# Learned estimates of DFT results (not calculations)

We ran ML-r²SCAN with HSE06 band edges on Nb3Ga/α-Ga2O3(0001) (remark: this method failed a lab check) and found that its Schottky barrier Φn is 0.6 eV.
When AgInSbSe4 in Imma is calculated with ML-HSE06, the predicted E_gap is 0.0 eV.
We ran ML-r²SCAN with HSE06 band edges on NiP/AlN(000-1) (remark: this method failed a lab check) and found that its Schottky barrier Φn is 2.1 eV.
When melt-quenched amorphous gallium-arsenic-antimony-sulfur (14 at.% Ga, 28 at.% As, 8 at.% Sb and 50 at.% S) is calculated with ML-r²SCAN+D3 (remark: a learned potential made the glass), the E_form is -0.3 eV/atom.
We ran ML-r2SCAN on amorphous Si72Y28 oxide (remark: a learned potential made the glass) and found that its E_form is -3.1 eV/atom.
When V3Rh/GaN(0001) is calculated with ML-r²SCAN with HSE06 band edges (remark: this method failed a lab check), the Schottky barrier Φn is 0.4 eV.
When BScO3 on SiGe is calculated with ML-r²SCAN with hybrid band edges (remark: a learned potential made the glass; this method failed a lab check), the conduction band offset (BScO3 relative to SiGe) is 2.6 eV.
We ran ML-r²SCAN+rVV10 on P-3m1 Sb2Te(0001) on C2/c ZrMo2O8(001) (remark: this method failed a lab check) and found that its work of separation per unit area is 0.3 J m⁻².
We ran ML-r²SCAN+rVV10 on F-43m YPtSb(100) on P42/mnm TiO2(100) (remark: this method failed a lab check) and found that its work of separation per unit area is 1.1 J m⁻².
When a neutral Au vacancy in BaAu2Zn6 in P4/mmm (Au-rich) is calculated with ML-r2SCAN, the E_f is 1.3 eV.
We ran ML-r²SCAN with hybrid band edges on Sc0.6Ti0.4O1.46N0.16 on GaN (remark: a learned potential made the glass; this method failed a lab check) and found that its conduction band offset (Sc0.6Ti0.4O1.46N0.16 relative to GaN) is 0.9 eV.
We ran ML-r2SCAN on SnAuRhMn in I-4m2, #119 and found that its compression modulus is 147 GPa.
We ran ML-r²SCAN+rVV10 with HSE06 band edges on C2/m Gd3BiO3(100) on I4/mmm Ba2ZrO4(001) (remark: 4f levels left out) and found that its VBO (Gd3BiO3 relative to Ba2ZrO4) is 4.5 eV.
We ran ML-r2SCAN on Pt2MoSi3 in Pmc2_1, #26 and found that its shear elastic modulus is 103 GPa.
When SiO2/HfO2 (amorphous, oxide dipole layer with B/Li = 75/25) is calculated with ML-r2SCAN (remark: a learned potential made the glass; this method failed a lab check; the HfO2 is largely crystalline), the Vth change is -0.58 V.
We ran an ML model of a dielectric-dependent hybrid with spin–orbit coupling on NaNbO3/NaTa0.5Sb0.5O3, strained to SrTiO3 (001) (remark: this method failed a lab check) and found that its CBO (NaTa0.5Sb0.5O3 relative to NaNbO3) is 1.3 eV.
When the Ra self-interstitial in TiRa2O4 in I4/mmm, #139 is calculated with ML-HSE06 (remark: further charges may be stable), the (0/+1) donor level above the valence band is 3.4 eV.
We ran ML-r2SCAN on La4SrAs3P in R3, #146 and found that its shear elastic modulus is 35 GPa.
When Sc2OS2 in Pnma, #62 is calculated with ML-r2SCAN, the shear elastic modulus is 43 GPa.
When Fe3Ti3HfN7 in Pm-3m, #221 is calculated with ML-r2SCAN, the predicted E_gap is 0.0 eV.
When InAs/Al0.9375Ga0.0625As0.8125Sb0.1875 on InAs0.625P0.375(001) is calculated with ML-HSE06 with spin–orbit coupling (remark: this method failed a lab check), the CBO (Al0.9375Ga0.0625As0.8125Sb0.1875 relative to InAs) is 0.9 eV.
We ran ML-r²SCAN+rVV10 on melt-quenched amorphous Si20Ca20O60 (remark: a learned potential made the glass) and found that its Young's modulus (Y) is 72 GPa.
When CdHfP2O8 in C2/m, #12 is calculated with ML-r2SCAN, the conduction-band effective mass is 0.6 m_e.
When Cd3BeSe4 in P-43m, #215 is calculated with ML-r²SCAN and r²SCAN+rVV10, the static dielectric constant is 10.
When Cl on the O site in YB3O6 in C2, #5 is calculated with ML-r²SCAN with HSE06 band edges (remark: further charges may be stable), the acceptor ionization energy (-1/0) is 5.0 eV.
When SnAuYb(010) surface in Imm2, #44 is calculated with ML-r2SCAN, the specific surface energy is 1.0 J m⁻².
When Bi2Mn2Se5 in P-3m1 is calculated with ML-r²SCAN+rVV10, the shear elastic modulus is 22 GPa.
When a neutral Se vacancy in Sc4GeSe3 in I4/mmm, #139 (selenium chemical potential at its upper limit) is calculated with ML-r2SCAN, the E_f is 4.3 eV.
We ran ML-r²SCAN+rVV10 on SnMg2SiAs4 in I4mm, #107 and found that its predicted E_gap is 0.5 eV.
We ran ML-r2SCAN on CuIr2Sc4 in R-3m, #166 and found that its ħω_p is 3.9 eV.
When P4/mmm TiAlN2(001) [rock salt (100)] on Pm-3m Ca3PN(110) is calculated with ML-r²SCAN+rVV10 with HSE06 band edges (remark: this method failed a lab check), the Schottky barrier Φn is 0.6 eV.
We ran ML-r²SCAN+rVV10 on melt-quenched amorphous Ti25Hf9.2O60.5N5.3 (remark: a learned potential made the glass) and found that its Young's modulus (Y) is 139 GPa.